Estimated by a model fitted to DFT

Task: estimate the ML-HSE result for a pair made of a vanadium interstitial and a C atom occupying a Si lattice site in α-quartz silica (remark: shallow levels aren't counted).
Answer: transition level ε(-/2-) measured from the VBM 7.43 eV

Task: estimate the estimated HSE result for C on O's site next to Mn on In's site in bixbyite In2O3 (Ia-3).
Answer: pairing energy (positive if bound) for n-type limit, E_F = E_c 1.08 eV

Task: estimate the ML-estimated HSE result for a pair made of a Cr interstitial and a B atom occupying an In lattice site in zinc-blende indium phosphide.
Answer: pairing energy (positive if bound) for B_In⁰ + Crᵢ²⁺ -> (B_In–Crᵢ)²⁺ 0.35 eV

Task: estimate the ML-HSE result for Zn on Zr's site next to interstitial Li in monoclinic ZrO2 (P21/c) (remark: shallow levels aren't counted).
Answer: transition level ε(0/-) measured from the VBM 0.99 eV

Q: What does ML-HSE give for a pair made of a vacant N site and a Ta atom occupying a Si lattice site in sinoite (disilicon dinitride oxide) (remark: shallow levels aren't counted)?
A: The transition level ε(+/0) measured down from the CBM is 4.65 eV.

Task: estimate the surrogate HSE result for a pair made of a Sr atom occupying a Ga lattice site and a Si atom occupying a Ga lattice site in β-gallium oxide (C2/m, no. 12).
Answer: pairing energy (positive if bound) for n-type limit, E_F = E_c 0.56 eV

Task: estimate the estimated HSE result for a pair made of a Na atom occupying a Hf lattice site and Hf on the Si site in zircon-type hafnium silicate.
Answer: pairing energy (positive if bound) for Hf_Si⁰ + Na_Hf⁻ -> (Hf_Si–Na_Hf)⁻ 0.72 eV

Task: estimate the surrogate HSE result for a pair made of a K interstitial and a Be interstitial in rutile titanium dioxide (P4₂/mnm, no. 136) (remark: shallow levels aren't counted).
Answer: transition level ε(3+/2+) measured from the VBM 3.11 eV

Q: What does estimated HSE give for a pair made of a Mg atom occupying a Si lattice site and an Al atom occupying a C lattice site in 4H-silicon carbide (remark: shallow levels aren't counted)?
A: The transition level ε(3+/2+) measured from the VBM is 0.09 eV.

Q: What does ML-estimated HSE give for a pair made of a Zr atom occupying an Al lattice site and a Sr atom occupying an Al lattice site in α-alumina?
A: The pairing energy (positive if bound) for neutral pair from neutral constituents is 5.77 eV.

Q: What does ML-HSE give for a pair made of a Zr atom occupying a W lattice site and a Na atom occupying a W lattice site in 2H-tungsten diselenide (P6₃/mmc, no. 194)?
A: The pairing energy (positive if bound) for Na_W⁺ + Zr_W⁰ -> (Na_W–Zr_W)⁺ is 1.08 eV.

Task: estimate the surrogate HSE result for a pair made of a Li atom occupying a Ga lattice site and a Cd atom occupying a Ga lattice site in gallium antimonide-I.
Answer: pairing energy (positive if bound) for neutral pair from neutral constituents -0.02 eV

Task: estimate the surrogate r²SCAN result for Va_Ge-mediated Mo_Ge diffusion in germanium (Ge) (Fd3̄m, no. 227) (diamond-cubic, -2 charge state).
Answer: migration barrier 1.61 eV

Q: What does ML-estimated HSE give for a pair made of a Se atom occupying an O lattice site and an In atom occupying an Y lattice site in C-type yttrium oxide?
A: The pairing energy (positive if bound) for neutral pair from neutral constituents is 0.75 eV.

Task: estimate the surrogate r²SCAN result for Ti migration by the vacancy mechanism in NiSi2 (Fm-3m) (fluorite-type, on Si's site, paired with a vacancy of Si).
Answer: migration barrier 1.84 eV

Task: estimate the surrogate HSE result for a pair made of a K interstitial and a Ba atom occupying a Hf lattice site in monoclinic hafnium oxide (P2₁/c, no. 14).
Answer: pairing energy (positive if bound) for Ba_Hf⁰ + Kᵢ⁺ -> (Ba_Hf–Kᵢ)⁺ 0.43 eV

Task: estimate the ML-estimated HSE result for a pair made of a Na interstitial and a Mn interstitial in diamond cubic silicon.
Answer: pairing energy (positive if bound) for Mnᵢ⁺ + Naᵢ⁺ -> (Mnᵢ–Naᵢ)²⁺ -0.05 eV

Q: What does ML-HSE give for a pair made of a Ti atom occupying a Mg lattice site and a P atom occupying an O lattice site in periclase (magnesium oxide)?
A: The pairing energy (positive if bound) for P_O⁰ + Ti_Mg²⁺ -> (P_O–Ti_Mg)²⁺ is 0.79 eV.

Task: estimate the estimated r²SCAN result for Ba migration by the vacancy mechanism in CoSi2 (Fm-3m) (fluorite-type, on Co's site, paired with a vacancy of Co).
Answer: migration barrier 3.07 eV

Q: What does ML-estimated r²SCAN give for As hopping between interstitial positions in carbon (C) (Fd3̄m, no. 227) (diamond-cubic, neutral)?
A: The migration barrier is 4.35 eV.

Q: What does ML-estimated HSE give for a pair made of a La atom occupying a Si lattice site and a Ca atom occupying a Si lattice site in zircon-type ZrSiO₄ (remark: shallow levels aren't counted)?
A: The transition level ε(-/2-) measured from the VBM is 2.36 eV.

Task: estimate the ML-r²SCAN result for Va_O-mediated I_O diffusion in strontium titanate (SrTiO₃) (I4/mcm, no. 140) (tetragonal, +1 charge state).
Answer: migration barrier 2.3 eV

Task: estimate the surrogate HSE result for a pair made of an Y atom occupying a Si lattice site and an O atom occupying a N lattice site in beta-silicon nitride.
Answer: pairing energy (positive if bound) for O_N³⁻ + Y_Si⁻ -> (O_N–Y_Si)⁴⁻ -0.59 eV

Task: estimate the surrogate HSE result for a pair made of a vacant N site and a F atom occupying a N lattice site in wurtzite gallium nitride (remark: shallow levels aren't counted).
Answer: transition level ε(0/-) measured from the VBM 3.15 eV